ML estimates for possibly hypothetical materials:

β-Al0.25In0.5Ga1.25O3/β-Al1.25In0.5Ga0.25O3 heterojunction, pseudomorphic on β-Al0.75Ga1.25O3(001) / an ML model of a dielectric-dependent hybrid + spin-orbit coupling (remark: this method failed a lab check) / valence band offset of the first layer with respect to the second layer: 0.31 eV
NaTaO3/CaTi0.75Hf0.25O3 heterojunction, pseudomorphic on KNbO3(001) / an ML model of a dielectric-dependent hybrid + spin-orbit coupling (remark: this method failed a lab check) / valence band offset of the first layer with respect to the second layer: -0.05 eV
SrTiO3/K0.5Ag0.5Ta0.25Nb0.75O3 heterojunction, pseudomorphic on LaScO3(001) / an ML model of a dielectric-dependent hybrid + spin-orbit coupling (remark: this method failed a lab check) / valence band offset of the first layer with respect to the second layer: 0.02 eV
Pb0.5Ca0.5HfO3/SrTiO3 heterojunction, pseudomorphic on CaZrO3(001) / an ML model of a dielectric-dependent hybrid + spin-orbit coupling (remark: this method failed a lab check) / valence band offset of the first layer with respect to the second layer: 0.73 eV
KSbO3/Ba0.5Ca0.5TiO3 on CaZrO3(001) / an ML model of a dielectric-dependent hybrid + spin-orbit coupling (remark: this method failed a lab check) / valence band offset of the first layer with respect to the second layer: -0.59 eV
Ba0.5Sr0.5Hf0.5Sn0.5O3/CaHfO3 heterojunction, pseudomorphic on GdScO3(001) / an ML model of a dielectric-dependent hybrid + spin-orbit coupling (remark: this method failed a lab check) / valence band offset of the first layer with respect to the second layer: -0.25 eV
LaLu0.5Ga0.5O3/SrHfO3 heterojunction, pseudomorphic on K0.5Ag0.5Ta0.5Nb0.5O3(001) / an ML model of a dielectric-dependent hybrid + spin-orbit coupling (remark: this method failed a lab check) / valence band offset of the first layer with respect to the second layer: 0.74 eV
Ca0.5Sr0.5SnO3/SrGeO3 heterojunction, pseudomorphic on K0.5Ag0.5Nb0.75Sb0.25O3(001) / an ML model of a dielectric-dependent hybrid + spin-orbit coupling (remark: this method failed a lab check) / valence band offset of the first layer with respect to the second layer: -0.86 eV
β-Ga1.25Al0.75O3/β-Al0.5In0.25Ga1.25O3 heterojunction, pseudomorphic on β-Al0.75Ga1.25O3(010) / an ML model of a dielectric-dependent hybrid + spin-orbit coupling (remark: this method failed a lab check) / valence band offset of the first layer with respect to the second layer: -0.11 eV
Pb0.5Sr0.5ZrO3/AgNb0.25Ta0.75O3 heterojunction, pseudomorphic on NaTa0.5Sb0.5O3(001) / an ML model of a dielectric-dependent hybrid + spin-orbit coupling (remark: this method failed a lab check) / valence band offset of the first layer with respect to the second layer: 0.39 eV
Ba0.5Ca0.5Hf0.25Sn0.75O3/LaIn0.5Ga0.5O3 heterojunction, pseudomorphic on BaTi0.5Ge0.5O3(001) / an ML model of a dielectric-dependent hybrid + spin-orbit coupling (remark: this method failed a lab check) / valence band offset of the first layer with respect to the second layer: -0.67 eV
BaTiO3/KTa0.5Nb0.5O3 on SrTiO3(001) / an ML model of a dielectric-dependent hybrid + spin-orbit coupling (remark: this method failed a lab check) / valence band offset of the first layer with respect to the second layer: 0.47 eV
KTaO3/LaIn0.25Al0.75O3 heterojunction, pseudomorphic on NdScO3(001) / an ML model of a dielectric-dependent hybrid + spin-orbit coupling (remark: this method failed a lab check) / valence band offset of the first layer with respect to the second layer: -0.02 eV
SrZrO3/Y0.5Bi0.5Sc0.75Lu0.25O3 heterojunction, pseudomorphic on YLuO3(001) / an ML model of a dielectric-dependent hybrid + spin-orbit coupling (remark: this method failed a lab check) / valence band offset of the first layer with respect to the second layer: -1.40 eV
SrTi0.25Hf0.75O3/LaY0.25Al0.75O3 heterojunction, pseudomorphic on SrZr0.5Sn0.5O3(001) / an ML model of a dielectric-dependent hybrid + spin-orbit coupling (remark: this method failed a lab check) / valence band offset of the first layer with respect to the second layer: -0.28 eV
SrGeO3/Pb0.5Ba0.5TiO3 heterojunction, pseudomorphic on Ba0.5Pb0.5Hf0.25Ti0.75O3(001) / an ML model of a dielectric-dependent hybrid + spin-orbit coupling (remark: this method failed a lab check) / valence band offset of the first layer with respect to the second layer: -0.68 eV
La0.5Y0.5Al0.5In0.5O3/BaGe0.75Ti0.25O3 heterojunction, pseudomorphic on AgTaO3(001) / an ML model of a dielectric-dependent hybrid + spin-orbit coupling (remark: this method failed a lab check) / valence band offset of the first layer with respect to the second layer: -0.31 eV
PbTi0.5Sn0.5O3/LaY0.5Al0.5O3 heterojunction, pseudomorphic on LaScO3(001) / an ML model of a dielectric-dependent hybrid + spin-orbit coupling (remark: this method failed a lab check) / valence band offset of the first layer with respect to the second layer: 0.81 eV
β-Ga0.75Al1.25O3/β-Ga1.25Al0.75O3 heterojunction, pseudomorphic on β-Al1.5Ga0.5O3(−201) / an ML model of a dielectric-dependent hybrid + spin-orbit coupling (remark: this method failed a lab check) / valence band offset of the first layer with respect to the second layer: -0.18 eV
Bi0.5La0.5YO3/Bi0.5La0.5ScO3 heterojunction, pseudomorphic on Ba0.5Pb0.5SnO3(001) / an ML model of a dielectric-dependent hybrid + spin-orbit coupling (remark: this method failed a lab check) / valence band offset of the first layer with respect to the second layer: 0.24 eV
β-Al0.25Ga1.75O3/β-Al0.25In0.5Ga1.25O3 on β-Al1.25Ga0.75O3(010) / an ML model of a dielectric-dependent hybrid + spin-orbit coupling (remark: this method failed a lab check) / valence band offset of the first layer with respect to the second layer: -0.19 eV
PbHfO3/Sr0.5Pb0.5Hf0.5Ti0.5O3 on PrScO3(001) / an ML model of a dielectric-dependent hybrid + spin-orbit coupling (remark: this method failed a lab check) / valence band offset of the first layer with respect to the second layer: 0.02 eV
Y0.5Bi0.5Al0.25In0.75O3/Ca0.5Pb0.5Sn0.5Ti0.5O3 heterojunction, pseudomorphic on KTaO3(001) / an ML model of a dielectric-dependent hybrid + spin-orbit coupling (remark: this method failed a lab check) / valence band offset of the first layer with respect to the second layer: -0.04 eV
Ca0.5Pb0.5GeO3/CaHf0.5Ti0.5O3 on Sr0.5Pb0.5Sn0.75Ti0.25O3(001) / an ML model of a dielectric-dependent hybrid + spin-orbit coupling (remark: this method failed a lab check) / valence band offset of the first layer with respect to the second layer: 1.00 eV
Sr0.5Ba0.5HfO3/BiScO3 heterojunction, pseudomorphic on PbZr0.75Sn0.25O3(001) / an ML model of a dielectric-dependent hybrid + spin-orbit coupling (remark: this method failed a lab check) / valence band offset of the first layer with respect to the second layer: -1.15 eV
PbTi0.5Zr0.5O3/BiY0.5Al0.5O3 heterojunction, pseudomorphic on Y0.5Bi0.5ScO3(001) / an ML model of a dielectric-dependent hybrid + spin-orbit coupling (remark: this method failed a lab check) / valence band offset of the first layer with respect to the second layer: 0.36 eV
SrTiO3/Na0.5K0.5NbO3 heterojunction, pseudomorphic on SrGeO3(001) / an ML model of a dielectric-dependent hybrid + spin-orbit coupling (remark: this method failed a lab check) / valence band offset of the first layer with respect to the second layer: 0.29 eV
La0.5Bi0.5Al0.75Sc0.25O3/BiSc0.75Ga0.25O3 heterojunction, pseudomorphic on SrTiO3(001) / an ML model of a dielectric-dependent hybrid + spin-orbit coupling (remark: this method failed a lab check) / valence band offset of the first layer with respect to the second layer: -0.69 eV
YAl0.5In0.5O3/LaAl0.75In0.25O3 on LaGaO3(001) / an ML model of a dielectric-dependent hybrid + spin-orbit coupling (remark: this method failed a lab check) / valence band offset of the first layer with respect to the second layer: -0.17 eV
LaAlO3/LaScO3 heterojunction, pseudomorphic on K0.5Na0.5NbO3(001) / an ML model of a dielectric-dependent hybrid + spin-orbit coupling (remark: this method failed a lab check) / valence band offset of the first layer with respect to the second layer: 0.02 eV
Ag0.5K0.5NbO3/KTaO3 heterojunction, pseudomorphic on SrTiO3(001) / an ML model of a dielectric-dependent hybrid + spin-orbit coupling (remark: this method failed a lab check) / valence band offset of the first layer with respect to the second layer: 0.71 eV
Ca0.5Pb0.5Zr0.75Ti0.25O3/LaScO3 heterojunction, pseudomorphic on Ba0.5Sr0.5Hf0.25Sn0.75O3(001) / an ML model of a dielectric-dependent hybrid + spin-orbit coupling (remark: this method failed a lab check) / valence band offset of the first layer with respect to the second layer: 1.06 eV